- rhombohedral GeNF (space group R-3m, No. 166): ML-r²SCAN shifted to the HSE06 gap refractive index n (λ = 589 nm) 1.86
- N2S4O2 (space group P-1): ML-r²SCAN+rVV10 shifted to the HSE06 gap refractive index n (λ = 589 nm) 2.21
- monoclinic ZnCrSnF<sub>6</sub> (space group Cc, No. 9): ML-r²SCAN+U shifted to the HSE06 gap refractive index n (λ = 589 nm) 1.64
- Cs2PoCl6 (space group Fm-3m): ML-r²SCAN shifted to the HSE06 gap + spin-orbit coupling refractive index n (λ = 589 nm) 2.07
- triclinic MgSO<sub>4</sub>·4H<sub>2</sub>O (space group P1, No. 1): ML-r²SCAN shifted to the HSE06 gap refractive index n (λ = 589 nm) 1.52
- monoclinic SrCoNbO<sub>5</sub> (space group C2/c, No. 15): ML-r²SCAN+U shifted to the HSE06 gap refractive index n (λ = 589 nm) 2.24
- HgRuF6 (space group R-3): ML-r²SCAN shifted to the HSE06 gap refractive index n (λ = 589 nm) 1.90
- triclinic CrSc<sub>3</sub>Rh<sub>2</sub>(PO<sub>4</sub>)<sub>6</sub> (space group P1, No. 1): ML-r²SCAN+U shifted to the HSE06 gap refractive index n (λ = 589 nm) 1.85
- potassium cerium fluoride K3CeF7 (space group Cm, monoclinic): ML-r²SCAN shifted to the HSE06 gap refractive index n (λ = 589 nm) 1.48
- LiPbGaCl6 (space group P312): ML-r²SCAN shifted to the HSE06 gap + spin-orbit coupling refractive index n (λ = 589 nm) 1.97
- monoclinic NaNbOCl<sub>4</sub> (space group C2, No. 5): ML-r²SCAN+rVV10 shifted to the HSE06 gap refractive index n (λ = 589 nm) 2.06
- ZnInAlTe3S (space group P1): ML-r²SCAN+rVV10 shifted to the HSE06 gap refractive index n (λ = 589 nm) 3.07
- CaGeF4 (space group P4/nmm): ML-r²SCAN+rVV10 shifted to the HSE06 gap refractive index n (λ = 589 nm) 1.73
- monoclinic Na<sub>3</sub>B<sub>2</sub>InS<sub>6</sub> (space group C2/m, No. 12): ML-r²SCAN shifted to the HSE06 gap + spin-orbit coupling refractive index n (λ = 589 nm) 2.30
- erbium molybdenum boride ErMoB4 (space group Pbam, orthorhombic): ML-r²SCAN shifted to the HSE06 gap refractive index n (λ = 589 nm) 3.75
- monoclinic C<sub>9</sub>H<sub>4</sub>FeN<sub>2</sub>O<sub>4</sub> (space group P2<sub>1</sub>/c, No. 14): ML-r²SCAN+rVV10 shifted to the HSE06 gap refractive index n (λ = 589 nm) 1.91